Rough figures, taken from calculations and perturbed at random.

Modelling substitutional S on Ge or Si sites at the Si0.5Ge0.5/Ge(001) interface (0.78×10¹⁴ cm⁻²) (remark: the alloy is an ordered stand-in) with approximate DFT-r2SCAN, one finds that the ΔE_seg (Si0.5Ge0.5 bulk → interface) is 0.06 eV.
For a Σ5(310) GB in Mo with O substituted at the compressed site, approximate HSE06 (Ansatz, on a learned potential's structure, mesh ang: 24) gives the average segregation energy per defect as about -2.25 eV.
The value we adopt for the approximate r²SCAN+rVV10 with HSE06 band edges band offset CBM(top layer) − CBM(bottom layer) of 1L-ZrS2/1L-PtSe2 is about -0.6 eV.
For a system consisting of P4/mcc NbTe4(100) on P42/mnm SnO2(110) (remark: this method failed a lab check: a barrier's change between two metals on one substrate), the approximate r²SCAN+rVV10 with HSE06 band edges hole barrier height is about 3.3 eV.
Property: metastable charge-state transition level (0/+1) referenced to the VBM; system: the H-P pair (H_i–P_Si) in sinoite (disilicon dinitride oxide); approximate DFT-r2SCAN value: about 0.82 eV.
The free energy of grain boundary segregation that approximate DFT-r2SCAN assigns to Ir in Al at 850 K is about -0.56 eV.
Approximate r²SCAN+rVV10 with HSE06 band edges predicts the band offset VBM(bottom layer) − VBM(top layer) for 1L-ZrSeS/1L-WTe2 (remark: unreliable, as it has next to no gap; this method failed a lab check: barrier for holes) to be 1.24 eV.
The approximate DFT-HSE06 metastable charge-state transition level (0/+1) under the CBM for the C-Al pair (C_i–Al_C) in diamond (carbon) is about 4.1 eV.
Approximate DFT-r2SCAN | Pb in place of Ge or Si at the interface of Si on Si0.75Ge0.25(001) (1.66×10¹⁴ per cm²) (remark: the alloy is an ordered stand-in) | change in band lineup (Si minus Si0.75Ge0.25) | about 0.01 eV
For the 3D migration energy Em (upper bound) for Au interstitial migration in yttrium oxyfluoride (YOF) (R-3m, #166, rhombohedral, +1 charge state), the approximate DFT-r2SCAN value is 2.4 eV.
Approximate DFT-r2SCAN predicts the charge-state transition level (-1/0) referenced to the VBM for the Y-Ti pair (YHf–TiHf) in ferroelectric orthorhombic hafnium oxide to be 0.28 eV.
The approximate r²SCAN+rVV10 result for the unrelaxed interfacial cleavage energy of monolayer MoSe2 on TiN(100) is 0.75 J/m^2.
As for substitutional In on Ge or Si sites at the Si0.75Ge0.25/Si(001) interface (1.69×10¹⁴ cm⁻²) (remark: the alloy is an ordered stand-in), the ΔE_seg (Si0.75Ge0.25 bulk → interface) with approximate DFT-r2SCAN comes out at about 0.00 eV.
Within approximate DFT-r2SCAN, the GB segregation energy at the energetically preferred site for the Ir(H) alloy at 550 K comes to about -0.87 eV.
With approximate DFT-r2SCAN, the 3D migration energy barrier Em for Ga interstitial migration in magnesium oxide (MgO) (Fm-3m, #225, rock-salt, +1 charge state) is 1.1 eV.
